Approximate values from a learned model for materials that may not exist (not simulated directly).

| Crystal | Symmetry | Theory | Result |
|---|---|---|---|
| orthorhombic cesium sodium magnesium oxide (CsNa5Mg8O11) | Imm2 | ML-DFT (r2SCAN) | phonon free energy at 600 K -56 meV per atom |
| Pr5Si4Sb10Ir6 | P4/nmm | ML-DFT (r2SCAN) | Im ε_inter at ħω = 1.25 eV 17.2 |
| tetragonal technetium niobium oxide (TcNb2O6) | P42/m | ML-r2SCAN+rVV10 | intensity reflection coefficient at 550 nm 27.7 % |
| monoclinic strontium tantalum oxide (SrTa2O8) | C2/m | ML-DFT (r2SCAN) | density 6.10 g/cm^3 |